Neither calculated nor measured, every value below is a machine-learned model's estimate of what the named method would find. Some random noise has been added.

Within estimated r2SCAN, the segregation energy (energy change on moving the dopant from inside the semiconductor to its most stable interface site) for Cl at an interstitial site at the interface of RhGe (MnP type) on Si(001) (remark: an idealized interface) comes to -1.9 eV.
The table lists the estimated r2SCAN interfacial dopant segregation energy for the TaB/Si(110) heterointerface hosting S at an interstitial site (remark: an idealized interface) as -2.1 eV.
As for an interstitial F atom at the interface between Pt2Si and Si(110) (remark: an idealized interface), the best-site segregation energy with estimated r2SCAN comes out at about -1.1 eV.
For the Na interstitial at the Si(001) face beneath a layer of Lu5Si3 (remark: an idealized interface), estimated r2SCAN gives the interface segregation energy as -1.8 eV.
For reference, the estimated r2SCAN segregation energy (best interface site versus semiconductor bulk, negative values favour pile-up) for B on the Si sublattice at an interface site in the ScAl3/Si(110) stack (remark: an idealized interface) is -1.1 eV.
The short answer is that the estimated r2SCAN segregation energy per dopant atom for an interface between NbAu2 and Si(111) containing one Mn atom in an interstitial position (remark: an idealized interface) is about -1.5 eV.
The estimated r2SCAN functional places the segregation energy per atom (most stable interface position minus a position inside the semiconductor) for CrGe on Si(111) with Au at an interstitial site at the interface (remark: an idealized interface) at -1.4 eV.
For substitutional Mg on the Si site at the interface of Ga (α-gallium) on Si(110) (remark: an idealized interface), estimated r2SCAN gives the dopant segregation energy as -1.95 eV.
The interface segregation energy obtained with estimated r2SCAN for Cl at an interstitial site at the plane of contact between Sc (hcp) and SiGe(110) (remark: an idealized interface) is -5.0 eV.
Using estimated r2SCAN, we find that the best-site segregation energy (interface minus semiconductor interior) for substitutional Te at the interface of Ge(001) with an overlayer of Nb5Si3 (remark: an idealized interface) is -2.75 eV.
